Estimated by a model fitted to DFT

Interstitial Ni, q = +1 in La2O3 (hexagonal) was studied in surrogate r2SCAN, where its migration barrier equals 0.66 eV.
Within ML-predicted r2SCAN, the Y_N-V_N pair in WC-type TaN is found to have a hopping barrier for long-range diffusion of 4.44 eV.
Within estimated HSE06, a complex of Be on the C site and an extra, interstitial Fe atom in diamond is found to have a pair binding energy (Be_C(0) + Fe_i(+1) → Be_C–Fe_i(+1)) of 4.53 eV.
Na on Zr's site next to Zn on Zr's site in Hf0.5Zr0.5O2 in hafnia's polar orthorhombic form, with Hf and Zr in alternate (001) planes was studied in surrogate HSE06 (remark: shallow levels aren't counted), where its -1/-2 thermodynamic level (from VBM) equals 1.36 eV.
A single Se atom replacing Ge and the As_Ge substitutional defect side by side in germanium was studied in ML-HSE06, where its binding energy (positive if they attract) (As_Ge(+1) + Se_Ge(+2) + e⁻ → As_Ge–Se_Ge(+2)) equals -0.09 eV.
Substitutional Ga on the Al site paired with the Fe_Al substitutional defect at nearest-neighbour distance in α-Al2O3 was studied in estimated HSE06, where its stabilization energy of the pair in Fe_Al(-1) + Ga_Al(-2) → Fe_Al–Ga_Al(-3) equals -0.44 eV.
Within ML-predicted HSE06, the C_O-H_i complex in rutile GeO2 is found to have a binding energy (positive if they attract) (C_O(-1) + H_i(+1) → C_O–H_i(0)) of 1.36 eV.
Within ML-HSE06, substitutional aluminum on the indium sublattice paired with an iron atom occupying an indium site in bixbyite In2O3 [Ia-3] is found to have a binding energy (positive if they attract) (Fermi level at mid-gap) of -0.01 eV.
Re on the Ga sublattice directly beside the Li-on-Ga substitution in InGaZnO4 [P2/m] (an ordered alloy) was studied in ML-HSE06, where its Fermi-level-dependent binding energy at the conduction band's bottom equals 0.96 eV.
Within ML-r2SCAN, the +2 state of N-site Te with an adjacent N vacancy in Si3N4 (β-phase) is found to have a hopping barrier for long-range diffusion of 5.01 eV.
A complex of a P_O substitution and a N atom at an interstitial site in monoclinic Ga2O3 was studied in ML-estimated HSE06 (remark: shallow levels aren't counted), where its transition level below conduction band (+4/+2) equals 2.27 eV.
Within ML-predicted HSE06, a complex of Mo on the Al site and Zn replacing an Al atom in wurtzite AlN is found to have a binding energy (positive if they attract) (Mo_Al(0) + Zn_Al(-1) → Mo_Al–Zn_Al(-1)) of 0.14 eV.
Within estimated r2SCAN, Pt_N + V_N complex in rock-salt ZrN is found to have a migration enthalpy of 3.96 eV.
Within ML-HSE06, a Na atom at an interstitial site beside a Cu interstitial in low quartz (SiO2) (remark: shallow levels aren't counted) is found to have a ε(0/-2) − E_V of 7.69 eV.
Within surrogate HSE06, C substituting for B immediately neighbouring Si on the B sublattice in cubic BN is found to have a binding energy of the +2 complex of -0.78 eV.
Within surrogate r2SCAN, Lu(Si) diffusing via V(Si), q = -2 in SiC (3C) is found to have a migration enthalpy of 4.02 eV.